Rough figures, taken from calculations and perturbed at random

Calculations on the (Lu(Hf)–S(O)) defect complex in monoclinic HfO2 in P21/c with approximate HSE06 (remark: a level of Lu_Hf–S_O may be missing) yield a transition level ε(3+/+) measured from the VBM of 1.82 eV. With approximate HSE06, we obtain for the (B(Ga)–Ca(Ga)) defect complex in wurtzite GaN a transition level ε(+/0) measured from the VBM of -0.03 eV. Calculations on the point defect Cd(Al) in wurtzite AlN with approximate HSE06 yield a transition level ε(+/0) measured from the VBM of -0.02 eV. Calculations on Al on Si's site next to a vacancy of Si in 3C-SiC in F-43m with approximate HSE06 (remark: Al_Si–v_Si(+1) can rearrange into a lower defect; Al_Si–v_Si(0) can rearrange into a lower defect; Al_Si–v_Si can rearrange into a lower defect) yield a transition level ε(+/0) measured from the VBM of 0.25 eV. With approximate HSE06, we obtain for the (Si(Al)–Si(Al)) defect complex in θ-Al2O3 in C2/m a transition level ε(0/2-) measured from the VBM of 6.1 eV. With approximate HSE06, we obtain for La on Hf's site next to a vacancy of O in HfSiO4 in I41/amd a transition level ε(-/2-) measured from the VBM of 6.37 eV. With approximate HSE06, we obtain for the point defect N(O) in hexagonal GeO2 a transition level ε(0/-) measured from the VBM of 3.46 eV. Calculations on the (Mg(Zr)–Mg(Zr)) defect complex in monoclinic ZrO2 with approximate HSE06 (remark: the host may rearrange around Mg_Zr–Mg_Zr(-1)) yield a transition level ε(-/2-) measured from the VBM of 1.85 eV. Calculations on S vacancy in 2H-MoS2 in P63/mmc with approximate HSE06 yield a transition level ε(-/2-) measured from the VBM of 1.89 eV.